Output of a DFT surrogate

ML-r²SCAN run on Be2 Nb3 Rh1 Ti4 V2 (110) surface (space group C2/m) finished: surface formation energy = 2.35 J/m^2
ML-r²SCAN run on F5 Li2 Sc1 (041) surface (space group Cmcm) finished: surface formation energy = 0.44 J/m^2
ML-r²SCAN run on As12 Se20 Si1 (110) surface (space group I-4) finished: surface formation energy = 0.14 J/m^2
ML-r²SCAN run on Nb1 Ti1 Zr2 (331) surface (space group Fm-3m) finished: surface formation energy = 1.79 J/m^2